formula	symmetry	method	onset of direct absorption at 10 per μm [eV]
PuAuKS3	No. 63	ML-r2SCAN+rVV10 shifted to the HSE06 gap	1.56